# Predictions of a model fitted to DFT for possibly hypothetical materials

MnGe5O12 (P-1) was studied in ML-r2SCAN, where its static dielectric constant equals 15.
Within ML-r2SCAN with HSE06 band edges, TiPt3/GaAs(110) (remark: this method failed a lab check) is found to have an electron injection barrier of 0.6 eV.
BiAsS3 (P21) (at 300 K) was studied in ML-r2SCAN+rVV10, where its κL (isotopically pure) equals 0.9 W m⁻¹ K⁻¹.
Pd7PtAu24(001) surface (Pmmn) was studied in ML-r2SCAN, where its surface formation energy equals 1.1 J/m^2.
InAl7O12 (R-3) was studied in ML-r2SCAN (remark: without LO-TO splitting), where its highest-frequency Γ mode without LO–TO splitting equals 798 cm-1.
Cs2La2Sb2Se (I4/mmm) was studied in ML-HSE06, where its estimated band gap equals 0.2 eV.
Within ML-HSE06, In5AsP4 (Cmc21) is found to have an estimated band gap of 1.3 eV.
Within ML-r2SCAN, the (10-14) surface of LuGa(BSe3)2 (R-3) is found to have a ΔE_H* (r2SCAN) of 0.3 eV.
Within ML-r2SCAN+rVV10 with HSE06 band edges, monolayer ZrS3 on Ti3C2Cl2 (remark: this method failed a lab check) is found to have an electron injection barrier of 0.2 eV.
Within ML-r2SCAN, LiTl2SbAu2O9 (C2) is found to have an electronic part of the relative permittivity at the r²SCAN level of 5.6.
NiGa2Te4 in bilayer form was studied in ML-r2SCAN+rVV10 (remark: this method failed a lab check), where its ideal work of separation equals 0.28 J/m^2.
A substitutional Cr impurity at the Hf site (Cr_Hf) in Hf3N4 (I-43d) was studied in ML-r2SCAN with HSE06 band edges (remark: further charges may be stable), where its donor level (+1/0) above Ev equals 0.2 eV.
A neutral vacancy on the vanadium sublattice (v_V) in BeV9Zn3Ni (Cm) (V-rich chemical potentials) was studied in ML-r2SCAN, where its formation energy equals 1.7 eV.
Within ML-r2SCAN+rVV10, Y6BeI12(1-21) surface (P-1) is found to have a surface formation energy of 0.2 J/m^2.
Within ML-HSE06 with spin–orbit coupling, Al0.125Ga0.875As0.375Sb0.625/AlAs on Al0.125Ga0.875As(110) (remark: this method failed a lab check) is found to have a CBO (AlAs relative to Al0.125Ga0.875As0.375Sb0.625) of 0.0 eV.
BaSr(TeS3)2 (R-3) was studied in ML-r2SCAN, where its electron effective mass equals 1.0 m_0.
NbVGa (Pmm2) was studied in ML-r2SCAN+rVV10, from the Fermi surface, where its average Drude plasma frequency equals 3.0 eV.
Cs3Au2F (Cmcm) (T = 300 K) was studied in ML-r2SCAN, where its κL (isotopically pure) equals 0.3 W m⁻¹ K⁻¹.
Sr3Ce3NpN8 (R-3m) (temperature: 300) was studied in ML-r2SCAN, where its isotope-pure κph at T = 300 K, averaged over directions (BTE, r2SCAN) equals 5 W m⁻¹ K⁻¹.
Al0.53P0.26Ba0.21O1.655 glass was studied in ML-r2SCAN+rVV10 (remark: a learned potential made the glass), where its Young's modulus of elasticity equals 64 GPa.
PdZr2S4 (Fd-3m) was studied in ML-r2SCAN, where its compression modulus equals 92 GPa.
Within an ML model of the study of adsorption in HSE06+D4 (starting from r2SCAN+rVV10's structures), Mo19Ge5P16(001) surface (Pmm2) is found to have a HSE06-D4 adsorption energy of CO of -1.3 eV.
Within ML-HSE06, a substitutional N impurity at the S site (N_S) in TiS3 (P2_1/m) (remark: further charges may be stable) is found to have an acceptor level (0/-1) above Ev of 0.5 eV.
Pb3GeO5 (P2_1) was studied in ML-r2SCANh, where its static dielectric constant equals 19.
Sr4ScZnNi3Pt (P-1) was studied in ML-r2SCAN, where its compression modulus equals 40 GPa.
K vacancy in K2AgNbS4 (Fddd) was studied in ML-r2SCAN+rVV10 with HSE06 band edges (remark: further charges may be stable), where its acceptor level (0/-1) above Ev equals 0.5 eV.
The (110) surface of SrSn (Cmcm) was studied in ML-r2SCAN, where its vacuum work function equals 2.0 eV.
Within ML-r2SCAN, Y5MgAg3 (P63/mcm) is found to have a ħω_p of 2.3 eV.
Ta0.52Ba0.48O1.78 glass was studied in ML-r2SCAN+rVV10 (remark: a learned potential made the glass), where its mass density (ρ) equals 6.6 g cm⁻³.
Sc4Y5C4N5 (P4mm) was studied in ML-r2SCAN, where its bulk resistivity at room temperature equals 50 uOhm cm.
Within ML-r2SCAN, amorphous Si90Mg6Mo4 oxynitride with 21% N (remark: a learned potential made the glass) is found to have a ΔE_form of -2.4 eV per atom.
Within ML-r2SCAN, Rb2CuCdF6(111) surface (P4/mmm) (from the bulk band edges) is found to have a valence band maximum below the vacuum level of 5.2 eV.